Estimates for ideal, clean interfaces

{"compound": "IrSi(010) [Pnma] on a ZrB2(10-11) [P6/mmm] substrate", "method": "ML-predicted r2SCAN+rVV10", "work of separation [J/m²]": 3.5}